Estimates for ideal, clean interfaces

According to ML-predicted r2SCAN+rVV10, I-42m Cu2CdGeSe4(001) on I4/m Ba2CaWO6(110) has a work of separation W_sep of 0.93 J m-2.
According to ML-predicted r2SCAN+rVV10, BaMg2Sb2 (0001) [P-3m1]/NaHF2 (01-12) [R-3m] has a work of separation W_sep of 0.62 J m-2.
At the ML-predicted r2SCAN+rVV10 level, P-4m2 InGaSb2(001) [zincblende (100)] on P-3m1 CaCd2Sb2(10-11) shows a work of separation W_sep of 0.64 J m-2.
At the ML-predicted r2SCAN+rVV10 level, TiAlN2 (110) [P4/mmm] [rock salt (100)]/SrCN2 (01-12) [R-3m] (remark: this method failed a lab check: work of separation) shows a work of separation W_sep of 1.03 J m-2.
According to ML-predicted r2SCAN+rVV10, Fm-3m ZrN(100) on I4/m XeIF7(001) (remark: this method failed a lab check: work of separation) has a work of separation W_sep of 1.33 J m-2.
At the ML-predicted r2SCAN+rVV10 level, I4/mmm HfH2(112) on P6/mmm YbSi2(10-11) shows a work of separation W_sep of 1.78 J m-2.
At the ML-predicted r2SCAN+rVV10 level, Nb5Se4 (100) [I4/m]/InSe (0001) [P63/mmc] (remark: this method failed a lab check: work of separation) shows a work of separation W_sep of 0.15 J m-2.
According to ML-predicted r2SCAN+rVV10, Si (110) [Fd-3m]/BaF2 (111) [Fm-3m] has a work of separation W_sep of 0.84 J m-2.
According to ML-predicted r2SCAN+rVV10, NdPt2 (110) [Fd-3m]/ZrMo2 (110) [Fd-3m] has a work of separation W_sep of 4.66 J m-2.
At the ML-predicted r2SCAN+rVV10 level, Li2S (110) [Fm-3m]/LaTaO4 (100) [P21/c] shows a work of separation W_sep of 1.31 J m-2.
At the ML-predicted r2SCAN+rVV10 level, Cmme Pb2OClF(001) on P63/mmc InGaO3(11-20) shows a work of separation W_sep of 0.83 J m-2.
At the ML-predicted r2SCAN+rVV10 level, TaAs (101) [I41md]/CaTe (100) [Fm-3m] (remark: this method failed a lab check: work of separation) shows a work of separation W_sep of 0.65 J m-2.
At the ML-predicted r2SCAN+rVV10 level, Co2Al9 (101) [P21/c]/Ti2InN (0001) [P63/mmc] shows a work of separation W_sep of 4.21 J m-2.
At the ML-predicted r2SCAN+rVV10 level, CaSnO3 (001) [Pnma]/BaB2Se6 (001) [Cmce] shows a work of separation W_sep of 0.46 J m-2.
According to ML-predicted r2SCAN+rVV10, Pm-3m Ti3AlC(100) on R-3m CuRhO2(01-12) (remark: this method failed a lab check: work of separation) has a work of separation W_sep of 4.05 J m-2.
At the ML-predicted r2SCAN+rVV10 level, P6/mmm YB2(10-11) on Fm-3m NdSb(100) shows a work of separation W_sep of 1.43 J m-2.
At the ML-predicted r2SCAN+rVV10 level, I4/mmm Gd2BiO2(103) on P63/mmc NbSe2(0001) shows a work of separation W_sep of 1.05 J m-2.
According to ML-predicted r2SCAN+rVV10, Pn-3m Cu2O(110) on Pnma LaYO3(001) has a work of separation W_sep of 1.76 J m-2.
According to ML-predicted r2SCAN+rVV10, Ti2GaN (0001) [P63/mmc]/Ga2O3 (0001) [R-3c] (remark: this method failed a lab check: work of separation) has a work of separation W_sep of 3.38 J m-2.
At the ML-predicted r2SCAN+rVV10 level, LaBi (100) [Fm-3m]/NbN (100) [Fm-3m] shows a work of separation W_sep of 1.17 J m-2.
According to ML-predicted r2SCAN+rVV10, HgCdTe2 (001) [P-4m2] [zincblende (100)]/NaF (100) [Fm-3m] has a work of separation W_sep of 0.26 J m-2.
At the ML-predicted r2SCAN+rVV10 level, Fm-3m Ag(100) on Pa-3 PtP2(100) (remark: this method failed a lab check: work of separation) shows a work of separation W_sep of 2.05 J m-2.
At the ML-predicted r2SCAN+rVV10 level, MoC (10-10) [P-6m2]/SrF2 (111) [Fm-3m] (remark: this method failed a lab check: work of separation) shows a work of separation W_sep of 0.38 J m-2.
At the ML-predicted r2SCAN+rVV10 level, ZrSiS (001) [P4/nmm]/Na2Te (111) [Fm-3m] (remark: this method failed a lab check: work of separation) shows a work of separation W_sep of 0.27 J m-2.
At the ML-predicted r2SCAN+rVV10 level, Rh (100) [Fm-3m]/V2C (110) [Pbcn] shows a work of separation W_sep of 5.99 J m-2.
According to ML-predicted r2SCAN+rVV10, NiMnSb (110) [F-43m]/In (101) [I4/mmm] has a work of separation W_sep of 1.48 J m-2.
According to ML-predicted r2SCAN+rVV10, Mg (0001) [P63/mmc]/SrTa2O6 (100) [Pnma] (remark: this method failed a lab check: work of separation) has a work of separation W_sep of 0.78 J m-2.
At the ML-predicted r2SCAN+rVV10 level, Cd (10-10) [P63/mmc]/NbP (001) [I41md] shows a work of separation W_sep of 2.72 J m-2.
At the ML-predicted r2SCAN+rVV10 level, Pm-3m VRh3(111) on Fd-3m Si(110) (remark: this method failed a lab check: work of separation) shows a work of separation W_sep of 4.15 J m-2.
According to ML-predicted r2SCAN+rVV10, Ga2O3 (100) [C2/m]/BeTe (110) [F-43m] has a work of separation W_sep of 0.29 J m-2.
At the ML-predicted r2SCAN+rVV10 level, CrSb (10-10) [P63/mmc]/NbN (10-11) [P-6m2] shows a work of separation W_sep of 2.4 J m-2.
At the ML-predicted r2SCAN+rVV10 level, Hf2S (0001) [P63/mmc]/LaYO3 (100) [Pnma] (remark: this method failed a lab check: work of separation) shows a work of separation W_sep of 2.27 J m-2.